Estimates for ideal, clean interfaces

{"formula": "NbC(100) [Fm-3m] with a W5Si3(100) [I4/mcm] overlayer", "xc": "ML-estimated r²SCAN+rVV10", "separation work [J/m^2]": 2.1}
{"formula": "I41md TaP(001) on P4/nmm BaHCl(001)", "xc": "ML-estimated r²SCAN+rVV10", "remark": "this method failed a lab check: work of separation", "separation work [J/m^2]": 1.1}